At the ML-DFT (r2SCAN) level, Au2Pd2GeS6 (space group Cc) shows a r2SCAN high-frequency relative permittivity of 11. At the ML-hybrid DFT (HSE06) level, monoclinic Na$_3$VSe$_4$ (sodium vanadium selenide) (space group #8) shows an ion-clamped dielectric constant of 4.6. According to ML-DFT (r2SCAN), orthorhombic CaF$_6$NaP (space group #44) has a r2SCAN high-frequency relative permittivity of 2.1. According to ML-DFT (r2SCAN), triclinic As$_3$Li$_4$Rb$_2$S$_{12}$Tl$_3$ (space group #1) has an ion-clamped dielectric constant of 4.9.